Neural-network predictions for materials that may not exist

When the (311̄) surface plane of monoclinic K₂HfF₆ [C2/c] is calculated with ML-r2SCAN, the surface energy is 0.35 J/m².